Surrogate-model predictions

Formula & System & Functional & Result \\
\hline
4H-SiC & Cl_C-F_C pair & surrogate HSE06 & association energy for Cl_C(+2) + F_C(+1) → Cl_C–F_C(+3) 0.51 eV \\
polar orthorhombic HfO2 & -4 state of C_Hf with a neighbouring V_Hf & ML-estimated r2SCAN & diffusion barrier 3.1 eV \\